Surrogate-model predictions

A vanadium interstitial defect complexed with a H interstitial defect in diamond (C) was studied in ML-estimated HSE06 hybrid DFT (remark: shallow levels aren't counted), where its double donor level (+2/+1) above Ev equals 0.7 eV.
Within ML-estimated HSE06 hybrid DFT, a Zn–Na defect pair (Zn_Ga–Na_Ga) in GaN (remark: shallow levels aren't counted) is found to have a triple acceptor level (-2/-3) above Ev of 1.96 eV.
Within ML-predicted HSE06 hybrid DFT, Be on Ga's site next to Mo on Ga's site in beta-Ga2O3 in C2/m (remark: shallow levels aren't counted) is found to have a double donor level (+2/+1) above Ev of 1.79 eV.
Within surrogate HSE06 hybrid DFT, a Fe–F defect pair (Fe_i–F_i) in Si (remark: shallow levels aren't counted) is found to have a double donor level (+2/+1) above Ev of 0.1 eV.
Within ML-HSE06 hybrid DFT, a Sn–B defect pair (Sn_Hf–B_Hf) in monoclinic HfO2 (remark: shallow levels aren't counted) is found to have a double donor level (+2/+1) above Ev of 0.36 eV.
Within ML-predicted HSE06 hybrid DFT, a Ca–Be defect pair (Ca_Al–Be_Al) in α-Al2O3 (remark: shallow levels aren't counted) is found to have a double acceptor level (-1/-2) above Ev of 2.12 eV.
Within ML-HSE06 hybrid DFT, a H–Te defect pair (H_i–Te_C) in β-SiC (remark: shallow levels aren't counted) is found to have a transition level (+3/+1) above Ev of 0.66 eV.
A vacancy–La defect pair (V_In–La_In) in bixbyite In2O3 in Ia-3 was studied in ML-HSE06 hybrid DFT (remark: shallow levels aren't counted), where its donor level (+1/0) above Ev equals 0.98 eV.